Estimates for ideal, clean interfaces

| Crystal | Method | Remark | W_sep [J/m^2] |
|---|---|---|---|
| hexagonal HfB₂(0001)/rhombohedral Ti₅Al₂C₃(0001) interface | ML-predicted r2SCAN+rVV10 | - | 8.42 |
| Zr(0001)/Al₂O₃(011̄2) (corundum type) stack | ML-predicted r2SCAN+rVV10 | this method failed a lab check: a work of adhesion's change between two substrates | 2.15 |
| W(110) [Im3̄m]/hexagonal Nb₂GaC(101̄0) interface | ML-predicted r2SCAN+rVV10 | - | 2.91 |
| rhombohedral CaGa₂As₂(101̄4)/rhombohedral Fe₂O₃(011̄2) interface | ML-predicted r2SCAN+rVV10 | - | 0.97 |
| rhombohedral RbHoO₂(101̄4)/tetragonal LaCuOSe(101) interface | ML-predicted r2SCAN+rVV10 | - | 0.89 |
| cubic ZrW₂(111)/cubic CdTe(110) interface | ML-predicted r2SCAN+rVV10 | this method failed a lab check: work of separation | 2.06 |
| cubic CoSi₂(111)/orthorhombic Cu₂CdGeS₄(010) interface | ML-predicted r2SCAN+rVV10 | this method failed a lab check: work of separation | 1.05 |
| monoclinic Pt₆Si₅(001)/cubic PrH₂(111) interface | ML-predicted r2SCAN+rVV10 | - | 2.61 |
| orthorhombic Zn₂PN₃(100)/rhombohedral AgScO₂(0001) interface | ML-predicted r2SCAN+rVV10 | - | 1.61 |
| orthorhombic LiC(101)/tetragonal InGaP₂(100) [zincblende (110)] interface | ML-predicted r2SCAN+rVV10 | - | 0.56 |
| Pm-3m YAg(111) on Fm-3m Co2FeAl(111) | ML-predicted r2SCAN+rVV10 | - | 3.39 |
| hexagonal Be(101̄0)/hexagonal ThNi₂(101̄0) interface | ML-predicted r2SCAN+rVV10 | - | 4.44 |
| orthorhombic PdF₄(100)/rhombohedral La₄Ti₃O₁₂(0001) interface | ML-predicted r2SCAN+rVV10 | - | 1.79 |
| hexagonal ScB₂(101̄1)/tetragonal CoGa₃(111) interface | ML-predicted r2SCAN+rVV10 | - | 2.47 |
| orthorhombic MoP₂(111)/cubic YbHg(111) interface | ML-predicted r2SCAN+rVV10 | - | 2.04 |
| cubic YNi₂(111)/hexagonal TiB₂(101̄1) interface | ML-predicted r2SCAN+rVV10 | - | 3.46 |
| cubic RuSe₂(100)/hexagonal InN(112̄0) interface | ML-predicted r2SCAN+rVV10 | - | 2.06 |
| tetragonal TiAl₃(001)/tetragonal Sr₂ZnN₂(110) interface | ML-predicted r2SCAN+rVV10 | this method failed a lab check: work of separation | 1.98 |
| Nb(110)/La-terminated X1 oxyorthosilicate-structured La₂SiO₅(010) stack | ML-predicted r2SCAN+rVV10 | this method failed a lab check: a work of adhesion's change between two substrates | 1.5 |
| cubic Pd(111)/orthorhombic RbO(011) interface | ML-predicted r2SCAN+rVV10 | this method failed a lab check: work of separation | 0.66 |
| tetragonal ZnAl₂Te₄(100)/tetragonal KGa₃(112) interface | ML-predicted r2SCAN+rVV10 | - | 0.82 |
| cubic Ir₃Ge₇(100)/tetragonal CaHBr(001) interface | ML-predicted r2SCAN+rVV10 | this method failed a lab check: work of separation | 0.27 |
| tetragonal TiAl₃(001)/tetragonal Ta₂B(101) interface | ML-predicted r2SCAN+rVV10 | - | 4.18 |
| cubic LiBr(110)/cubic BAs(110) interface | ML-predicted r2SCAN+rVV10 | - | 0.32 |
| tetragonal Hf₂Ge(101)/hexagonal NdGa₂(101̄2) interface | ML-predicted r2SCAN+rVV10 | - | 2.55 |
| cubic TiIr₃(111)/monoclinic CaGa₄O₇(100) interface | ML-predicted r2SCAN+rVV10 | this method failed a lab check: work of separation | 2.43 |
| Tl(0001) on MoO2(010) (tugarinovite structure) | ML-predicted r2SCAN+rVV10 | this method has passed no lab check, and failed one on pairs that react | 0.66 |
| cubic ScPt(110)/hexagonal YCu₅(112̄1) interface | ML-predicted r2SCAN+rVV10 | - | 2.76 |
| cubic ScAl₃(110)/orthorhombic SiB₃(110) interface | ML-predicted r2SCAN+rVV10 | this method failed a lab check: work of separation | 2.74 |
| cubic LuIr₂(100)/tetragonal CuAu(001) interface | ML-predicted r2SCAN+rVV10 | - | 3.98 |
| cubic NdPt₂(110)/orthorhombic ZrSi₂(010) interface | ML-predicted r2SCAN+rVV10 | - | 3.76 |
| cubic V₃Sb(110)/cubic CaO(100) interface | ML-predicted r2SCAN+rVV10 | this method failed a lab check: work of separation | 1.95 |